ML-r2SCAN+rVV10 gives BL Sb₂MoS₆ (remark: this method failed a lab check) a work of separation W_sep of 0.297 J/m².
ML-r2SCAN+rVV10 gives bilayer Cr3S4 (remark: this method failed a lab check) a work of separation W_sep of 0.366 J/m².
ML-r2SCAN+rVV10 gives BL TaPd₂Te₂ (remark: this method failed a lab check) a work of separation W_sep of 0.374 J/m².
ML-r2SCAN+rVV10 predicts that BL PbAsS₃ (remark: this method failed a lab check) has a work of separation W_sep of 0.307 J/m².
ML-r2SCAN+rVV10 predicts that bilayer BiSe2 (remark: this method failed a lab check) has a work of separation W_sep of 0.338 J/m².
ML-r2SCAN+rVV10 predicts that BL Zn₃Al₂Te₆ (remark: this method failed a lab check) has a work of separation W_sep of 0.276 J/m².
ML-r2SCAN+rVV10 gives BL AlTaSe (remark: this method failed a lab check) a work of separation W_sep of 0.381 J/m².
ML-r2SCAN+rVV10 gives BL AlS (remark: this method failed a lab check) a work of separation W_sep of 0.225 J/m².
ML-r2SCAN+rVV10 predicts that BL Hf₃I₂ (remark: this method failed a lab check) has a work of separation W_sep of 0.356 J/m².
ML-r2SCAN+rVV10 gives BL RhOI (remark: this method failed a lab check) a work of separation W_sep of 0.297 J/m².
ML-r2SCAN+rVV10 predicts that BL Cr₃O₄ (remark: this method failed a lab check) has a work of separation W_sep of 0.393 J/m².
ML-r2SCAN+rVV10 gives BL YCI (remark: this method failed a lab check) a work of separation W_sep of 0.238 J/m².
ML-r2SCAN+rVV10 predicts that bilayer HfBr2 (remark: this method failed a lab check) has a work of separation W_sep of 0.255 J/m².
ML-r2SCAN+rVV10 gives BL NbCaSe₃ (remark: this method failed a lab check) a work of separation W_sep of 0.337 J/m².
ML-r2SCAN+rVV10 predicts that bilayer HfS2 (remark: this method failed a lab check) has a work of separation W_sep of 0.273 J/m².
ML-r2SCAN+rVV10 predicts that BL SrAsI₃ (remark: this method failed a lab check) has a work of separation W_sep of 0.199 J/m².